compound; symmetry; method; elastic constant (C44) [GPa]
ordered Mg3As0.5P1.5; Ia-3, #206; ML-r2SCAN+rVV10; 33.0
La9Ac5Pt4; P6_3/mmc, #194; ML-r2SCAN; 15.7
Mg3PdSn3; C2/m, #12; ML-r2SCAN; 16.1
AgInMnS3; Cmcm, #63; ML-r2SCAN; 12.9